Compound	Space group	System	Functional	Remark	Result
Sr₃PdAs₂	Pnma	interstitial O (Oᵢ)	an ML model of the study of a defect (r2SCAN+rVV10, against HSE06's band edges)	further charges may be stable	E_form (mid-gap Fermi level, growth conditions favoring the defect) 1.22 eV
Mg₂GeS₄	I4̄	antisite Ge on the S sublattice (Ge_{S}), at the defect's most favorable μ limit	ML-r2SCAN+rVV10 with HSE06 band edges	further charges may be stable	formation energy (EF = Eg/2) 2.97 eV
Cu₂BeSnSe₄	I4̄	Mg at the Cu position (Mg_{Cu}), at the defect's most favorable μ limit	ML-r2SCAN with HSE06 band edges	further charges may be stable	formation energy (EF = Eg/2) 0.55 eV
Rb₂LiSc₃S₆	R3m	antisite Rb on the Sc sublattice (Rb_{Sc}), at the defect's most favorable μ limit	ML-r2SCAN with HSE06 band edges	further charges may be stable	formation energy (EF = Eg/2) 2.32 eV
Ca₂TiO₄	Pnma	Br at the O position (Br_{O}), at the defect's most favorable μ limit	ML-r2SCAN with HSE06 band edges	further charges may be stable	formation energy (EF = Eg/2) 0.54 eV
ordered Ga₀.₂₅In₀.₇₅P	P4̄3m	Ga vacancy (V_{Ga})	an ML model of the study of a defect (r2SCAN, against HSE06's band edges, with one trapped carrier's self-interaction removed)	further charges may be stable	E_form (mid-gap Fermi level, growth conditions favoring the defect) 2.67 eV
Sb₂Se₂S	C2/m	antisite S on the Sb sublattice (S_{Sb}), at the defect's most favorable μ limit	ML-r2SCAN+rVV10 with HSE06 band edges	further charges may be stable	formation energy (EF = Eg/2) 0.94 eV
AgHg2InS4	Pc	Ag vacancy, in the growth that favours it most	ML-r2SCAN with HSE06 band edges	further charges may be stable	formation energy (EF = Eg/2) 0.69 eV
Mg₂Si	Fm3̄m	interstitial K (Kᵢ)	an ML model of the study of a defect (r2SCAN, against HSE06's band edges)	further charges may be stable	E_form (mid-gap Fermi level, growth conditions favoring the defect) 2.39 eV
Ca₂InPN₄	P2₁	antisite P on the Ca sublattice (P_{Ca}), at the defect's most favorable μ limit	ML-r2SCAN with HSE06 band edges	further charges may be stable	formation energy (EF = Eg/2) 2.41 eV
BaY4Si5O17	P21/m	Mg on Y's site, in the growth that favours it most	ML-r2SCAN with HSE06 band edges	further charges may be stable	formation energy (EF = Eg/2) 0.06 eV
ordered AlSb₀.₅As₀.₅	I4̄2d	Ca at the Al position (Ca_{Al})	an ML model of the study of a defect (r2SCAN+rVV10, against HSE06's band edges)	further charges may be stable	E_form (mid-gap Fermi level, growth conditions favoring the defect) 1.92 eV